Estimates for ideal, clean interfaces

Formula; Functional; Remark; Result
Fm-3m ThGe(100) on Pm-3m AuZn(100); ML-estimated r²SCAN+rVV10; -; work of separation (WoS) 2.4 J/m²
Al(111) on a wurtzite CuI(0001)B substrate; ML-estimated r²SCAN+rVV10; this method failed a lab check: work of separation; work of separation (WoS) 0.3 J/m²
MgSb₂O₆(100) on a cubic GaN(110) substrate; ML-estimated r²SCAN+rVV10; -; work of separation (WoS) 3.6 J/m²
Tm(0001) on an YAg(111) substrate; ML-estimated r²SCAN+rVV10; -; work of separation (WoS) 2.5 J/m²
V₂AlC(0001) on a TiTc(110) substrate; ML-estimated r²SCAN+rVV10; -; work of separation (WoS) 5.7 J/m²
TaNi₂(001) on a hexagonal GaN(10-10) substrate; ML-estimated r²SCAN+rVV10; this method failed a lab check: work of separation; work of separation (WoS) 2.8 J/m²
TiNb₃O₆(10-11) on an AgCuS(010) substrate; ML-estimated r²SCAN+rVV10; -; work of separation (WoS) 0.6 J/m²
Pnma Ni2Si(100) on F-43m BeTe(100); ML-estimated r²SCAN+rVV10; this method failed a lab check: work of separation; work of separation (WoS) 2 J/m²
Cs(110) on an ErMg(100) substrate; ML-estimated r²SCAN+rVV10; -; work of separation (WoS) 0.6 J/m²
Cmcm VB(010) on I4/mmm CaO2(001); ML-estimated r²SCAN+rVV10; this method failed a lab check: work of separation; work of separation (WoS) 6.6 J/m²
NbRh₃(100) on a Ta₂N(0001) substrate; ML-estimated r²SCAN+rVV10; -; work of separation (WoS) 6.3 J/m²
Au(111) on a BiI₃(01-12) substrate; ML-estimated r²SCAN+rVV10; this method failed a lab check: work of separation; work of separation (WoS) 0.6 J/m²
Pm-3m LuPd(100) on Fm-3m Ni(110); ML-estimated r²SCAN+rVV10; -; work of separation (WoS) 4.3 J/m²
Pt₃Sn(111)/FeB-type ZrSi(210); ML-estimated r²SCAN+rVV10; this method has passed no lab check, and failed one on pairs that react; interfacial cleavage energy 3.4 J/m²
Mo₃Si(110) on a BiInO₃(010) substrate; ML-estimated r²SCAN+rVV10; this method failed a lab check: work of separation; work of separation (WoS) 2.7 J/m²
LaRh₂(110) on an YTaO₄(001) substrate; ML-estimated r²SCAN+rVV10; this method failed a lab check: work of separation; work of separation (WoS) 1.5 J/m²
Ni₃C(01-12) on a MgCO₃(10-14) substrate; ML-estimated r²SCAN+rVV10; this method failed a lab check: work of separation; work of separation (WoS) 0.8 J/m²
Y₂C(10-14) on a Bi₂Te₃(0001) substrate; ML-estimated r²SCAN+rVV10; this method failed a lab check: work of separation; work of separation (WoS) 2 J/m²
CuAl(10-1) on an AlN(10-10) substrate; ML-estimated r²SCAN+rVV10; this method failed a lab check: work of separation; work of separation (WoS) 1.9 J/m²
Y₂BiO₂(101) on a Tl₂PtCl₆(110) substrate; ML-estimated r²SCAN+rVV10; this method failed a lab check: work of separation; work of separation (WoS) 1.5 J/m²
VN(100) on a ZrRu(110) substrate; ML-estimated r²SCAN+rVV10; -; work of separation (WoS) 2.8 J/m²
Tm(0001) on a SbI₃(0001) substrate; ML-estimated r²SCAN+rVV10; this method failed a lab check: work of separation; work of separation (WoS) 2 J/m²
GeF₂(100) on a Cu₃VS₄(110) substrate; ML-estimated r²SCAN+rVV10; -; work of separation (WoS) 0.6 J/m²
Fm-3m Cu(111) on P-3m1 Hf2N2S(01-11); ML-estimated r²SCAN+rVV10; this method failed a lab check: work of separation; work of separation (WoS) 1.5 J/m²
Ni₂Ge(100) on a hexagonal YSi₂(10-11) substrate; ML-estimated r²SCAN+rVV10; -; work of separation (WoS) 2.4 J/m²
Ti₂O(10-10) on a MgGeP₂(001) substrate; ML-estimated r²SCAN+rVV10; this method failed a lab check: work of separation; work of separation (WoS) 3.4 J/m²
MgTiO₃(01-12) on a Si₂N₂O(110) substrate; ML-estimated r²SCAN+rVV10; -; work of separation (WoS) 3.1 J/m²
Pt(001) on Ti5Si3(10−10) (Mn5Si3 structure); ML-estimated r²SCAN+rVV10; this method has passed no lab check, and failed one on pairs that react; interfacial cleavage energy 5.5 J/m²
ZrAl₃(001) on a Ni₃P(110) substrate; ML-estimated r²SCAN+rVV10; -; work of separation (WoS) 3.1 J/m²
NbB₂(10-11) on a FeRh(110) substrate; ML-estimated r²SCAN+rVV10; -; work of separation (WoS) 4.1 J/m²
CuAu(101) on WB(112) (α-MoB structure); ML-estimated r²SCAN+rVV10; this method has passed no lab check, and failed one on pairs that react; interfacial cleavage energy 3 J/m²
Li(100) on a PrB₆(111) substrate; ML-estimated r²SCAN+rVV10; -; work of separation (WoS) 1.6 J/m²